Surrogate-model predictions

Crystal  Case  Functional  Stabilization energy of the pair in Si_Hf(0) + Cr_i(+2) → Si_Hf–Cr_i(+2) [eV]
polar orthorhombic HfO2  Si on Hf's site next to interstitial Cr  surrogate HSE06  1.43